Approximate values from a learned model for known or invented materials (not simulated directly):

FeB3O6 (Cc) by ML-r2SCAN, with HSE06's ε∞ -> low-frequency dielectric constant 6.7
ScAlZnPd9Rh3 (P-6m2) by ML-r²SCAN -> plasma frequency 3.57 eV
amorphous germanium-arsenic-tellurium-selenium (11 at.% Ge, 20 at.% As, 19 at.% Te and 50 at.% Se) by ML-r2SCAN with HSE06's shift (remark: a learned potential made the glass; this method failed a lab check) -> estimated Tauc bandgap E_g 1.27 eV
Mo3Ni2O10 (#12) by ML-r2SCAN+rVV10 -> heat of formation -1.83 eV/atom